Compound & Space group & Functional & Estimated band-gap energy [eV] \\
\hline
CsSbP$_{2}$S$_{7}$ & C2, no. 5 & ML-r2SCAN+rVV10 & 2.29 \\
Ta3Ge & P42/n & ML-DFT-r2SCAN & 0.00 \\
Gd$_{6}$Zn$_{23}$ & Fm$\bar{3}$m, no. 225 & ML-DFT-r2SCAN & 0.00 \\
Sc7Zr2S11 & P-1 & ML-r2SCAN+rVV10 & 0.00 \\
Ba$_{4}$GaSn$_{3}$ & Pmm2, no. 25 & ML-DFT-r2SCAN & 0.00 \\
Ca$_{3}$W$_{2}$O$_{9}$ & R$\bar{3}$c, no. 167 & ML-DFT-r2SCAN & 3.79 \\
LaGe$_{3}$Au$_{4}$O$_{3}$ & P2$_{1}$/c, no. 14 & ML-DFT-r2SCAN & 0.00 \\
V3(O2)F13 & P21212 & ML-r2SCAN+U & 1.88 \\